All results below come from a machine-learned surrogate that estimates what the named method would give; none is a calculation or measurement. Some random noise has been added.

Note that the estimated r2SCAN+rVV10 relaxed work of adhesion for RuAl(110) in contact with CaF2(110) (fluorite type) across an interface containing Cl at a dose of 1.1e15 cm^-2 (remark: this method failed a lab check: a work of adhesion's change between two substrates) is 0.2 J m-2.
According to estimated hybrid DFT (HSE06), the E_bind for neutral defects (isolated defects minus complex) for Sb on Se's site next to interstitial Cr in 2H-WSe2 (P63/mmc) equals 1.13 eV.
Here the attachment energy (one extra neutral interstitial joining a neutral cluster, positive if bound) for one C atom in an interstitial position bound to a vacant site bordered by four P in substitutional positions in Si is given by estimated hybrid DFT (HSE06) as 0.4 eV.
Checked the estimated hybrid DFT (HSE06) defect-pair binding energy (all species neutral, positive for attraction) for the first-neighbour pair formed by O occupying one Mo site and an extra Ru atom on the monolayer in MoTe2 monolayer and got 2.2 eV.
The predicted attachment energy (one extra neutral interstitial joining a neutral cluster, positive if bound) for the Sn2V complex in diamond cubic elemental silicon (Fd3̄m) with Cr at an interstitial site attached, using estimated hybrid DFT (HSE06), is 2.4 eV.
The estimated DFT (r2SCAN) number for the interfacial work of separation (both surfaces relaxed, impurity retained by the one that binds it more strongly) of Cr(110) in contact with MgO(110) (rock salt type) across an interface containing B at 4.0 atoms per nm² (remark: not checked against measurements) is 2.6 J m-2.
The entry for interstitial vanadium added to a vacancy decorated with one Zn on adjacent substitutional sites in diamond cubic Si (No. 227) records the estimated hybrid DFT (HSE06) sequential binding energy (energy with which the preformed neutral cluster holds one further neutral interstitial) as 2.8 eV.
For the segregation energy (final minus initial energy as the dopant leaves the semiconductor interior for the best interface site) of the Ta_i defect located at the Si(001)/BaSi (relaxed from COD 2311051) boundary (remark: an idealized interface), estimated DFT (r2SCAN) yields about -1.6 eV.
In the case of interstitial B next to interstitial O in zinc-blende GaAs (F-43m), the binding energy (positive if they attract) (between neutral defects) from estimated hybrid DFT (HSE06) is 2.5 eV.
If you need the pairing energy for neutral defects (energy released on pairing) for interstitial H next to interstitial Pt in rutile TiO2 (P42/mnm), estimated hybrid DFT (HSE06) gives 0.5 eV.
Checked the estimated DFT (r2SCAN) interface segregation energy (lowest-energy interface site minus semiconductor bulk site) for one Al atom in an interstitial position sitting between the BaGe film and the Si(111) surface (remark: an idealized interface) and got about -1.2 eV.
For the pair binding energy (positive means attraction) for neutral pair from neutral constituents of a zirconium–oxygen defect pair (Zr_i–O_Ge) in zincblende SiGe (an ordered alloy), estimated hybrid DFT (HSE06) yields 2.7 eV.
The predicted bulk-to-interface transfer energy (dopant energy at the best interface site minus that in the semiconductor) for one N atom in place of a host Si atom at the Zr2Si/SiGe(110) interface (remark: an idealized interface), using estimated DFT (r2SCAN), is -2.7 eV.
Method: estimated hybrid DFT (HSE06); property: pairing energy for neutral pair from neutral constituents (energy cost of separating the pair); structure: an interstitial W atom adjacent to F at the Ge position in zincblende Si0.5Ge0.5 (ordered mixed crystal); value: 2.5 eV.
Result for the Ta(110)/Ti5Si3(10-10) (Mn5Si3 type) interface with 13.2 O atoms per square nanometre (remark: not checked against measurements), estimated DFT (r2SCAN) level, relaxed film-substrate work of separation: 1.9 J m-2.
With exchange and correlation described by estimated DFT (r2SCAN), the bulk-to-interface segregation energy for an extra Au atom between lattice sites sitting between the ZrGe2 (C49) film and the Si(001) surface (remark: an idealized interface) is -2.2 eV.
Checked the estimated DFT (r2SCAN) best-site segregation energy (interface minus semiconductor interior) for substitutional Mg on the Si site located at the Si(001)/ZrOs boundary (remark: an idealized interface) and got -2.7 eV.
